Task: estimate the ML-r2SCAN+rVV10 result for Br9 K3 Nb2 (P6_3/mmc) (remark: without LO-TO splitting).
Answer: highest optical phonon frequency at Γ 282 cm^-1

Q: What does ML-HSE06 give for SrNb2O6 (C2221) (remark: without LO-TO splitting)?
A: The highest optical phonon frequency at Γ is 920 cm^-1.

Q: What does ML-r2SCAN give for double perovskite Sr2CaMoO6 (remark: without LO-TO splitting)?
A: The highest optical phonon frequency at Γ is 785 cm^-1.

Q: What does ML-r2SCAN give for F7 Gd1 Hf1 (P2_1) (remark: without LO-TO splitting)?
A: The highest optical phonon frequency at Γ is 646 cm^-1.

Q: What does ML-r2SCAN+rVV10 give for Sc2Sn2TeAs2 (P41212) (remark: without LO-TO splitting)?
A: The highest optical phonon frequency at Γ is 245 cm^-1.

Q: What does ML-r2SCAN give for Ni2TiO4 (Pnma) (remark: without LO-TO splitting)?
A: The highest optical phonon frequency at Γ is 789 cm^-1.

Task: estimate the ML-r2SCANh result for Lu4MnGaSeS7 (P1) (remark: without LO-TO splitting).
Answer: highest optical phonon frequency at Γ 331 cm^-1

Task: estimate the ML-r2SCAN+rVV10 result for Ga1 Sb1 Se1 (C2/m) (remark: without LO-TO splitting).
Answer: highest optical phonon frequency at Γ 267 cm^-1

Task: estimate the ML-r2SCAN result for ZnOsO4·H2O (C2/c) (remark: without LO-TO splitting).
Answer: highest optical phonon frequency at Γ 3334 cm^-1

Q: What does ML-r2SCAN give for Ga1 N6 Nb3 (C2/c) (remark: without LO-TO splitting)?
A: The highest optical phonon frequency at Γ is 853 cm^-1.

Task: estimate the ML-r2SCAN result for MoHgO2F (P4mm) (remark: without LO-TO splitting).
Answer: highest optical phonon frequency at Γ 749 cm^-1

Q: What does ML-r2SCAN+rVV10 give for Ba3 In6 Se8 Te4 (Cccm) (remark: without LO-TO splitting)?
A: The highest optical phonon frequency at Γ is 238 cm^-1.

Task: estimate the ML-r2SCAN+rVV10 result for C15H10MnO7 (C2/c) (remark: without LO-TO splitting).
Answer: highest optical phonon frequency at Γ 3293 cm^-1

Task: estimate the ML-r2SCAN result for Ag1 La5 O8 (I-4) (remark: without LO-TO splitting).
Answer: highest optical phonon frequency at Γ 494 cm^-1

Q: What does ML-r2SCAN give for Gd2 O7 Zr2 (C2/m) (remark: without LO-TO splitting)?
A: The highest optical phonon frequency at Γ is 806 cm^-1.

Q: What does ML-r2SCAN give for TmAgS2 (I41md) (remark: without LO-TO splitting)?
A: The highest optical phonon frequency at Γ is 298 cm^-1.

Q: What does ML-r2SCAN give for Dy3CuSiSe7 (P63) (remark: without LO-TO splitting)?
A: The highest optical phonon frequency at Γ is 438 cm^-1.

Task: estimate the ML-r2SCAN result for O4 Rb5 Sc1 (Pmmn) (remark: without LO-TO splitting).
Answer: highest optical phonon frequency at Γ 586 cm^-1

Q: What does ML-r2SCAN give for Hf3MgMo3Au3S13 (Imma) (remark: without LO-TO splitting)?
A: The highest optical phonon frequency at Γ is 409 cm^-1.

Task: estimate the ML-r2SCAN+U result for Cl1 Cu6 O8 Ta1 (Fm-3m) (remark: without LO-TO splitting).
Answer: highest optical phonon frequency at Γ 758 cm^-1

Q: What does ML-r2SCAN+rVV10 give for Ba2 Fe4 Ge3 Se16 Sn1 (P4_122) (remark: without LO-TO splitting)?
A: The highest optical phonon frequency at Γ is 314 cm^-1.

Q: What does ML-r2SCAN give for Ag1 Ga1 S5 Y2 (P2_1/m) (remark: without LO-TO splitting)?
A: The highest optical phonon frequency at Γ is 395 cm^-1.

Task: estimate the ML-r2SCAN+U result for Cu2 Mn1 O4 Zn1 (P2/m) (remark: without LO-TO splitting).
Answer: highest optical phonon frequency at Γ 667 cm^-1

Task: estimate the ML-r2SCAN+U result for Ra2Pd2O5 (Pbam) (remark: without LO-TO splitting).
Answer: highest optical phonon frequency at Γ 569 cm^-1

Q: What does ML-r2SCAN give for Br1 La1 O4 W1 (Pnma) (remark: without LO-TO splitting)?
A: The highest optical phonon frequency at Γ is 999 cm^-1.

Q: What does ML-r2SCAN give for Ba3 O9 Tb4 (R32) (remark: without LO-TO splitting)?
A: The highest optical phonon frequency at Γ is 660 cm^-1.

Task: estimate the ML-r2SCAN+U result for La10Zn6O21 (Pm) (remark: without LO-TO splitting).
Answer: highest optical phonon frequency at Γ 639 cm^-1

Q: What does ML-r2SCAN give for Bi5Pa2O12 (Pna21) (remark: without LO-TO splitting)?
A: The highest optical phonon frequency at Γ is 671 cm^-1.

Task: estimate the ML-r2SCAN+U result for O16 Sr1 Ti8 (P-1) (remark: without LO-TO splitting).
Answer: highest optical phonon frequency at Γ 810 cm^-1

Task: estimate the ML-r2SCAN result for C2 Mn5 (C2/c) (remark: without LO-TO splitting).
Answer: highest optical phonon frequency at Γ 597 cm^-1

Task: estimate the ML-HSE06 result for O7 Sb2 Ti2 (Fd-3m) (remark: without LO-TO splitting).
Answer: highest optical phonon frequency at Γ 742 cm^-1

Task: estimate the ML-HSE06 result for K2 O15 Si6 Sn1 (P-1) (remark: without LO-TO splitting).
Answer: highest optical phonon frequency at Γ 1215 cm^-1